ML estimates for known or invented materials (not first-principles results):

CoCu2P4O14 in Pnma, orthorhombic
functional: ML-r2SCAN+U shifted to the HSE06 gap
coefficient of direct absorption for 589 nm light: 0.1 per μm